ML estimates for possibly hypothetical materials

Ag$_{2}$InBS$_{4}$ in I-4, at 300 K by ML-DFT (r2SCAN) -> isotopically pure lattice thermal conductivity 0.70 W/(m K)
FeCr2TeO8 in Cmmm, at 300 K by ML-r2SCAN+U -> isotopically pure lattice thermal conductivity 31.8 W/(m K)
TaBiSe$_{4}$ in C2/m, at 300 K by ML-r2SCAN+rVV10 -> isotopically pure lattice thermal conductivity 3.4 W/(m K)
Sr$_{2}$Mn$_{2}$TeSO$_{12}$ in C2/c, at 300 K by ML-r2SCAN+U -> isotopically pure lattice thermal conductivity 4.1 W/(m K)
CdMg$_{2}$Te$_{3}$ in Cmc2$_{1}$, temperature: 300 by ML-DFT (r2SCAN) -> mean lattice thermal conductivity with one isotope of each element at 300 K by the Boltzmann equation in r2SCAN 4.9 W/(m K)
Bi10O12(SeO4)3 in C2, at 300 K by ML-DFT (r2SCAN) -> isotopically pure lattice thermal conductivity 0.83 W/(m K)
ZnBeGe$_{2}$N$_{4}$ in I-4, at 300 K by ML-DFT (r2SCAN) -> isotopically pure lattice thermal conductivity 61 W/(m K)
Na$_{6}$Cd$_{3}$In$_{6}$ReO$_{18}$ in Cc, at 300 K by ML-DFT (r2SCAN) -> isotopically pure lattice thermal conductivity 2.64 W/(m K)
BiCr$_{2}$Se$_{4}$ in P4/nnc, at 300 K by ML-DFT (r2SCAN) -> isotopically pure lattice thermal conductivity 3.2 W/(m K)
BaGa2Pb3Se2S5 in I4mm, at 300 K by ML-r2SCAN+rVV10 -> isotopically pure lattice thermal conductivity 0.66 W/(m K)
CdGa4P4S in R3m by ML-DFT (r2SCAN) -> mean lattice thermal conductivity with one isotope of each element at 300 K by the Boltzmann equation in r2SCAN 24.7 W/(m K)
SrPtSO$_{6}$ in P-31c, temperature: 300 by ML-r2SCAN+rVV10 -> mean lattice thermal conductivity with one isotope of each element at 300 K by the Boltzmann equation in r2SCAN 10.5 W/(m K)
AgCuGeS$_{3}$ in Cc, at 300 K by ML-DFT (r2SCAN) -> isotopically pure lattice thermal conductivity 1.24 W/(m K)
tin(II) bromide in P-3m1, at 300 K by ML-DFT (r2SCAN) -> isotopically pure lattice thermal conductivity 0.88 W/(m K)
sodium cobalt oxide in R-3m, temperature: 300 by ML-DFT (r2SCAN) -> mean lattice thermal conductivity with one isotope of each element at 300 K by the Boltzmann equation in r2SCAN 44 W/(m K)
barium platinate in Pbca by ML-DFT (r2SCAN) -> mean lattice thermal conductivity with one isotope of each element at 300 K by the Boltzmann equation in r2SCAN 8.2 W/(m K)
GaSiS in R-3m, temperature: 300 by ML-r2SCAN+D4 -> mean lattice thermal conductivity with one isotope of each element at 300 K by the Boltzmann equation in r2SCAN 28.6 W/(m K)
BaBiO$_{2}$Cl in P1, at 300 K by ML-DFT (r2SCAN) -> isotopically pure lattice thermal conductivity 1.46 W/(m K)
zinc thiogallate in Pc by ML-r2SCAN+rVV10 -> mean lattice thermal conductivity with one isotope of each element at 300 K by the Boltzmann equation in r2SCAN 12.4 W/(m K)
YHf3N5 in Cm, temperature: 300 by ML-DFT (r2SCAN) -> mean lattice thermal conductivity with one isotope of each element at 300 K by the Boltzmann equation in r2SCAN 12.0 W/(m K)
SrAl$_{9}$TiO$_{15}$(BO$_{3}$) in P6$_{3}$/m by ML-DFT (r2SCAN) -> mean lattice thermal conductivity with one isotope of each element at 300 K by the Boltzmann equation in r2SCAN 7.6 W/(m K)
ZnSi$_{2}$O$_{5}$ in Cmcm by ML-DFT (r2SCAN) -> mean lattice thermal conductivity with one isotope of each element at 300 K by the Boltzmann equation in r2SCAN 4.5 W/(m K)
La3CoAlS7 in C2/m, temperature: 300 by ML-DFT (r2SCAN) -> mean lattice thermal conductivity with one isotope of each element at 300 K by the Boltzmann equation in r2SCAN 1.20 W/(m K)
ordered K1.5Na0.5PuO3 in C2/c, #15, at 300 kelvin by ML-r2SCAN+U -> isotopically pure lattice thermal conductivity 2.74 W/(m K)